Machine-learning estimates, not calculations

ML-estimated r2SCAN+rVV10 run on orthorhombic YSi(111)/cubic Al(111) interface finished: work of separation per unit area = 1.78 J/m²